Machine-learning estimates, not calculations

Formula; Space group; System; Theory; Result
CdTe; F-43m; N interstitial carrying total charge -1, zinc-blende; ML-HSE06; migration barrier 1.08 eV
ZnTe; F-43m; Sc migration by the vacancy mechanism, zinc-blende, on Zn's site, paired with a vacancy of Zn, charge -1; estimated r2SCAN; migration barrier 1.35 eV
HfSiO4; -; interstitial Co atoms with charge +2, zircon-type; surrogate r2SCAN; kinetic barrier to long-range diffusion 0.57 eV
GeO2; -; interstitially diffusing Cr [+1], α-quartz; surrogate HSE06; migration barrier 0.34 eV
BeO; P63mc; interstitial Au diffusion, wurtzite, charge -1; ML-estimated r2SCAN; rate-limiting migration barrier 0.9 eV
Al2O3; -; W_int(+3), corundum; estimated r2SCAN; diffusion barrier 3.59 eV
polar orthorhombic HfO2; -; Ag on Hf moving with a neighbouring V_Hf [-6]; ML-predicted r2SCAN; long-range migration barrier 2.42 eV
ZnO; P63mc; 0 state of interstitially diffusing Ru, wurtzite; estimated r2SCAN; long-range migration barrier 1.14 eV
AlAs; F-43m; Si migration by the interstitial mechanism, zinc-blende, charge 0; ML-r2SCAN; migration barrier 0.9 eV
SiGe; -; 0 state of Cr_int, ordered zinc-blende; ML-predicted HSE06; migration enthalpy 1.07 eV
β-Si3N4; -; S interstitial, q = +2; surrogate r2SCAN; long-range migration barrier 0.66 eV
MoS2; -; F atom at an interstitial site in charge state +1, bulk 2H; ML-r2SCAN; migration barrier 1.18 eV
AlN; -; interstitial Mn atoms, q = +2, wurtzite; ML-predicted HSE06; kinetic barrier to long-range diffusion 2.07 eV
garnet Y3Al5O12; -; diffusing Cd interstitials in charge state 0; surrogate r2SCAN; hopping barrier for long-range diffusion 0.53 eV
TaC; Fm-3m; Mg on C moving with a neighbouring V_C, rock-salt; surrogate r2SCAN; migration barrier 4.11 eV
monoclinic zirconium(IV) oxide; -; vanadium diffusing interstitially, charge state +5; estimated r2SCAN; migration barrier 1.94 eV